Surrogate-model predictions

formula; method; remark; work of separation [J/m2]
TiAl(101) on HfN(001) (rock salt structure); surrogate r2SCAN+rVV10; this method has passed no lab check, and failed one on pairs that react; 2.56
Si-ended W5Si3-type W5Si3 (110)/Fe (110) interface; surrogate r2SCAN+rVV10; this method has passed no lab check, and failed one on pairs that react; 4.36
Fe2P-type Pd2Si (0001)/Co (0001) interface; surrogate r2SCAN+rVV10; this method has passed no lab check, and failed one on pairs that react; 3.33
Al2O3 (11−20) (corundum type)/Rh (001) interface; surrogate r2SCAN+rVV10; this method failed a lab check: a work of adhesion's change between two substrates; 1.62